# A fitted model's guesses (not first-principles results)

C₁₇H₁₂BrCl₄NO₂ (space group P2₁) was studied in ML-HSE06, where its predicted Eg equals 4.18 eV. Within ML-r2SCAN and r2SCAN+rVV10, Na₂ZnCl₂F₂ (space group I4/mmm) is found to have a clamped-ion dielectric permittivity ε(∞) of 2.55. Within ML-r2SCAN, the (0001) facet of Al₂FeP₂N (space group R3̄m) is found to have a work function of 5.17 eV. Within ML-HSE06 on a learned potential's paths, Ba migration by the vacancy mechanism in Ba2Ta6O15(TeO3)2 (space group C2/m) (charge: 2, path: the easiest) is found to have a migration energy barrier of 2.78 eV.